Machine-learning estimates, not calculations

According to ML-estimated r2SCAN, Y interstitial [+3] in MgO (rock-salt) has an activation energy for migration of 2.92 eV. At the ML-predicted HSE06 level, the Ni_i defect immediately neighbouring the N_O substitutional defect in sapphire (Al2O3) (remark: shallow levels aren't counted) shows a transition level above valence band (0/-1) of 5.22 eV. According to ML-r2SCAN, Fe_In + V_In complex in charge state -1 in In2O3 [Ia-3] (bixbyite) has an energy barrier for diffusion (excluding formation) of 2.29 eV. At the estimated HSE06 level, the Sr_Mo-Mn_i complex in 2H-MoS2 [P63/mmc] shows a binding energy when E_F lies at mid-gap of 1.87 eV. At the ML-estimated HSE06 level, the 1NN complex of Y at a site normally held by Si with substitutional Ge on the Si site in α-quartz SiO2 (remark: shallow levels aren't counted) shows a transition level for 0/-1 relative to the VBM of 2.09 eV. According to ML-predicted HSE06, Cd on Zn's site next to Ti on Zn's site in cubic ZnTe has a binding energy (positive if they attract) (Cd_Zn(0) + Ti_Zn(-1) → Cd_Zn–Ti_Zn(-1)) of 0.05 eV. At the estimated r2SCAN level, Se_int(0) in HfO2 (polar orthorhombic) shows an energy barrier for diffusion (excluding formation) of 1.16 eV. At the estimated HSE06 level, the 1NN complex of an interstitial H atom with the Zn-on-Hf substitution in zircon-type HfSiO4 (remark: shallow levels aren't counted) shows an energy of the 0/-1 transition above the valence band top of 0.82 eV.